This document contains no calculations or measurements, only machine-learned estimates of what each named method would give. Some random noise has been added.

When a pair made of a lithium-on-zirconium substitution and an interstitial palladium atom in zircon (ZrSiO₄) is treated with ML-predicted HSE06, the association energy (positive = bound) for neutral defects is 8.05 eV.
With the ML-predicted r2SCAN functional, the relaxed separation work for an interface holding magnesium at 1.75 monolayer coverage between calcium(111) and titanium nitride (110) (remark: not checked against measurements) works out to 1.4 J/m^2.
Method: ML-predicted r2SCAN; property: interfacial segregation energy (energy at the preferred interface site, taking the semiconductor interior as zero); structure: an interstitial hafnium atom at the buried interface of CaGe-covered SiGe(100) (remark: an idealized interface); value: -2.2 eV.
Applied to a silicon-for-oxygen substitution next to the copper interstitial (Si_O–Cu_i) in cubic Sc2O3 (Ia-3), ML-predicted HSE06 gives the binding energy (neutral pair from neutral constituents, positive means attraction) as 3.7 eV.
The short answer is that the ML-predicted r2SCAN+rVV10 relaxed work of separation for the palladium(001)/molybdenum monocarbide (10-10) interface with carbon at an areal density of 8.2 nm^-2 (remark: this method has passed no lab check, and failed one on pairs that react) is 3.0 J/m^2.
In the ML-predicted HSE06 description of the platinum-scandium pair (Pt_{Si}–Sc_{Ge}) in zinc blende SiGe (chemically ordered alloy), the binding energy (positive if they attract) (between neutral defects) is 1.5 eV.
The interstitial binding energy (relative to the existing neutral cluster and a distant neutral interstitial, positive if bound) obtained with ML-predicted HSE06 for the Ti_i defect held at a vacancy whose nearest neighbours include two Ga in diamond cubic silicon (Fd-3m, cubic) is about 2.29 eV.
Within ML-predicted HSE06, the binding energy (positive if they attract) (between neutral defects) for the Ba_Ge–H_i complex in diamond-cubic Ge (Fd-3m) comes to about 2.39 eV.
ML-predicted r2SCAN puts the best-site segregation energy for substitutional magnesium at the interface of LaNi3 on silicon(111) (remark: an idealized interface) at -3.9 eV.
Our ML-predicted r2SCAN estimate of the relaxed separation work for cobalt(0001) on baddeleyite-type hafnium oxide (111) with 1/3 ML of boron where the two meet (remark: not checked against measurements) is 1.5 J/m^2.
[ML-predicted r2SCAN] The relaxed work of adhesion for the antimony(0001)/Ta-terminated ditantalum nitride (0001) junction incorporating 5.5 boron atoms per square nanometre (remark: not checked against measurements) is 1.92 J/m^2.
System: the antimony(0001)-on-Hf-terminated hafnium diboride (0001) interface carrying 10.8 fluorine atoms per square nanometre (remark: not checked against measurements); functional: ML-predicted r2SCAN; relaxed work of separation: 0.03 J/m^2.
